Crystal; Theory; Remark; n-type Schottky barrier height [eV]
La5Si3/zinc oxide (10-10) interface; ML-r2SCAN with HSE06 band edges; this method failed a lab check; -0.30
Pd2B/germanium(110) interface; ML-r2SCAN with HSE06 band edges; this method failed a lab check; 0.58